* Ni₉Zn₂Al [P4/mmm]: ML-DFT (r2SCAN) interband ε2 (1 eV) 51.7